Rough figures, taken from calculations and perturbed at random

Compound	Case	Method	Fixed-charge binding energy for F_N(+2) + v_Ga(-3) → F_N–v_Ga(-1) [eV]
wurtzite GaN	gallium vacancy beside a F_N substitution	approximate HSE06	4.46